At the ML-r²SCAN level, monoclinic Ir-Pd-Ru-Pt compound IrPdRu<sub>2</sub>Pt<sub>7</sub>(010) [C2/m] shows a WF of 5.3 eV.

At the ML-r²SCAN with hybrid band edges level, the a-Hf<sub>0.8</sub>Si<sub>0.2</sub>O<sub>1.22</sub>N<sub>0.52</sub>/Ge heterojunction (remark: a learned potential made the glass; this method failed a lab check) shows an electron tunneling barrier of 2.2 eV.

At the ML-r²SCAN level, cubic titanium aluminum phosphide Ti<sub>3</sub>Al<sub>2</sub>P(310) [P4<sub>1</sub>32] shows an E<sub>surf</sub> of 2.0 J/m^2.

According to ML-r²SCAN, orthorhombic rubidium gold iodide Rb<sub>4</sub>AuI<sub>3</sub> [Cmmm] has a r2SCAN high-frequency relative permittivity of 2.9.

According to ML-r²SCAN+rVV10, amorphous Ba24In9Te67 (remark: a learned potential made the glass) has an elastic modulus (E) of 24 GPa.

At the ML-r²SCAN level, monoclinic scandium titanium germanide ScTiGe [C2/m] shows an unscreened plasma frequency of 2.0 eV.

At the ML-r²SCAN+rVV10 level, monoclinic Br<sub>8</sub>H<sub>2</sub>IrRb [Cm] shows a CBM effective mass of 4 m_0.

According to ML-r²SCAN+rVV10, orthorhombic ordered Hg<sub>0.5</sub>Zn<sub>0.5</sub>Se(120) [Pmn2<sub>1</sub>] has an E<sub>surf</sub> of 0.4 J/m^2.

According to ML-r²SCAN+rVV10 with HSE06 band edges, monolayer GeSe on TiTe2 (remark: this method failed a lab check) has an n-type Schottky barrier of 1.6 eV.

At the ML-HSE06 + spin-orbit coupling level, an In<sub>0.3125</sub>Al<sub>0.6875</sub>As<sub>0.5</sub>P<sub>0.5</sub>/Cd<sub>0.0625</sub>Mg<sub>0.9375</sub>S<sub>0.5625</sub>Se<sub>0.4375</sub> heterostructure, pseudomorphic on GaAs(001) (remark: this method failed a lab check) shows a CBO (Cd<sub>0.0625</sub>Mg<sub>0.9375</sub>S<sub>0.5625</sub>Se<sub>0.4375</sub> − In<sub>0.3125</sub>Al<sub>0.6875</sub>As<sub>0.5</sub>P<sub>0.5</sub>) of 0.1 eV.

At the ML-r²SCAN level, tetragonal Na<sub>2</sub>O<sub>6</sub>SiU [I4<sub>1</sub>/acd] shows a mean linear CTE at 300 K of 13 ×10⁻⁶ K⁻¹.

At the ML-r²SCAN+rVV10 level, a film of cubic ZnS (100) on MgCN<sub>2</sub> (11-20) (remark: this method failed a lab check) shows an ideal work of separation (W<sub>sep</sub>) of 0.7 J/m^2.

According to ML-r²SCAN, a neutral S vacancy in Cu3TaS4 [P-43m] (S-rich) has a formation energy of 4.1 eV.

According to ML-HSE06 + spin-orbit coupling, an In<sub>0.1875</sub>Ga<sub>0.8125</sub>As<sub>0.5625</sub>P<sub>0.4375</sub>/In<sub>0.0625</sub>Ga<sub>0.9375</sub>As<sub>0.75</sub>P<sub>0.25</sub> heterostructure, pseudomorphic on In<sub>0.4375</sub>Al<sub>0.5625</sub>P(001) (remark: this method failed a lab check) has a CBO (In<sub>0.0625</sub>Ga<sub>0.9375</sub>As<sub>0.75</sub>P<sub>0.25</sub> − In<sub>0.1875</sub>Ga<sub>0.8125</sub>As<sub>0.5625</sub>P<sub>0.4375</sub>) of 0.0 eV.

According to ML-r²SCAN, cubic tungsten lanthanum nitride W<sub>4</sub>La<sub>2</sub>N(331) [Fd-3m] has an E<sub>surf</sub> of 1.4 J/m^2.

At the ML-r²SCAN level, cubic Ni-Ir compound NiIr<sub>3</sub> [Pm-3m] shows a modulus of rigidity (G) of 171 GPa.